{"compound": "VPd5Ag2", "space_group": "I4/mmm", "method": "ML-r2SCAN meta-GGA", "formation energy per atom [eV/atom]": -0.16}